# Values estimated by a neural network for possibly hypothetical materials (not first-principles results)

| formula | space group | method | shear modulus [GPa] |
|---|---|---|---|
| LaInMnS4 | P21 | ML-r2SCAN+rVV10 | 21.1 |